Estimates for ideal, clean interfaces

ML-estimated r²SCAN+rVV10 gives AgMg(110) on C-ended W2C(110) (ζ-Fe2N structure) (remark: this method has passed no lab check, and failed one on pairs that react) a work of separation of 2.18 J/m².